| Formula | Theory | Unrelaxed work of separation W_sep [J m⁻²] |
|---|---|---|
| ML MoTe2 on a VS2 electrode | ML-r2SCAN+rVV10 | 0.4 |
| monolayer SnSe2 on Fe(110) | ML-r2SCAN+rVV10 | 5.1 |
| ML ZrSe2 on a Co (0001) electrode | ML-r2SCAN+rVV10 | 1.2 |
| monolayer h-BN on NiSi2(110) | ML-r2SCAN+rVV10 | 0.3 |
| ML arsenene on a Pt (111) electrode | ML-r2SCAN+rVV10 | 1.9 |
| ML PtTe2 on a Mo (110) electrode | ML-r2SCAN+rVV10 | 2.0 |
| monolayer TiS3 on ZrC(100) | ML-r2SCAN+rVV10 | 0.7 |
| ML BiOCl on a TiN (110) electrode | ML-r2SCAN+rVV10 | 1.5 |
| ML ZrS2 on a Sb (01-12) electrode | ML-r2SCAN+rVV10 | 0.4 |
| ML GaTe on a Ru (10-10) electrode | ML-r2SCAN+rVV10 | 1.6 |
| ML antimonene on an Ir (111) electrode | ML-r2SCAN+rVV10 | 1.9 |
| monolayer WSSe (Se side down) on Ca2N | ML-r2SCAN+rVV10 | 1.1 |
| ML MoSi2N4 on a TiC (100) electrode | ML-r2SCAN+rVV10 | 0.4 |
| ML MoSi2N4 on a NiAl (110) electrode | ML-r2SCAN+rVV10 | 0.3 |
| ML MoTe2 on an Au (110) electrode | ML-r2SCAN+rVV10 | 0.9 |
| ML HfS2 on a HfTe2 electrode | ML-r2SCAN+rVV10 | 0.2 |